BaNa2La2Si2Pt2S12 (space group #2) by ML-HSE -> predicted band gap 2.50 eV
La3AuSiS7 (space group #173), (10-10) facet, from the bulk band edges by ML-HSE -> ionization energy 5.99 eV
amorphous Sb62Sc22Ti16 oxide by an ML model of a learned potential -> density 4.34 g/cm³
glassy Si0.88Sc0.12O1.181N0.506 by ML-r²SCAN (remark: a learned potential made the glass) -> formation energy -2.35 eV/atom
HfC (space group P-62m) by ML-GGA-PBEsol -> energy of formation -0.85 eV/atom
Li2O(111) [Fm-3m]/Bi2Se3(0001) [R-3m] by ML-r2SCAN+rVV10 with HSE06 band edges -> valence offset (film less substrate) 0.10 eV
Zr4V4Ga3Si (space group Pmmn) by ML-r²SCAN -> energy of formation -0.53 eV/atom
Bi2OS2(001) [P4/nmm]/LaCuO2(01-12) [R-3m] interface by ML-r2SCAN+rVV10 (remark: this method failed a lab check) -> work of separation 0.59 J/m²
TiNbNi9Al (space group P-6m2) by ML-r²SCAN -> predicted band gap 0.00 eV
RbNaGeF6 (space group P312), Ba on Rb's site, in the growth that favours it most by ML-r2SCAN with HSE06 band edges (remark: further charges may be stable) -> formation energy with Fermi level in mid gap -0.70 eV
ThMnSi (space group #109) by ML-r²SCAN -> bulk modulus 93 GPa
Bi2Se2S (space group Pnma) by ML-G0W0 with spin-orbit coupling -> predicted band gap 1.27 eV
glassy Ge16Sb32Si13Se39 by ML-r2SCAN+D3 (remark: a learned potential made the glass) -> formation energy -0.10 eV/atom
Pa3Os (space group #223), (211) facet by ML-r2SCAN+rVV10 -> surface energy 1.96 J/m2
V8Co3Pd12Ru9 (space group #107) by ML-r²SCAN -> plasma frequency 3.08 eV
SnHPO4 (space group P21/c), Se on P's site by ML-r2SCAN with HSE06 band edges (remark: further charges may be stable) -> transition level above valence band (+1/0) 1.99 eV